ML-r2SCAN with hybrid band edges, after melting in r2SCAN predicts that amorphous Y0.8Hf0.2O1.37N0.15 on Ge (remark: this method failed a lab check) has a conduction band step from Ge to Y₀.₈Hf₀.₂O₁.₃₇N₀.₁₅ of 2.32 eV.
ML-r2SCAN with hybrid band edges predicts that a-Ta₀.₉Sc₀.₁O₂.₄ on 1L MoS₂ (remark: a learned potential made the glass; this method failed a lab check) has a conduction band step from MoS₂ to Ta₀.₉Sc₀.₁O₂.₄ of 1.22 eV.